Machine-learning estimates, not calculations

β-Ga2O3, complex of P on the O site and a Mn_i interstitial | ML-HSE06 (remark: shallow levels aren't counted) | transition level above valence band (+1/0) 3.12 eV